Surrogate-model predictions

Formula  Space group  System  Functional  Binding energy ((Ga(Zn)-La(Ga))^+2 formed from Ga(Zn)^+1 + La(Ga)^+1, energy released on pairing) [eV]
InGaZnO4  P2/m, no. 10  La–Ga defect pair (La(Ga)–Ga(Zn)), an ordered alloy  estimated HSE06  -0.17